Machine-learning estimates for possibly hypothetical materials:

Crystal, Symmetry, Functional, 650 nm reflectance [%]
ScCuSi4, P-6m2, ML-r2SCAN meta-GGA, 61.0
VCrCoB₂, P4/mbm, ML-r2SCAN meta-GGA, 58.0
Ni₅Ir, P-62m, ML-r2SCAN meta-GGA, 70.1
Y₂NiB₆, Pbam, ML-r2SCAN meta-GGA, 43.3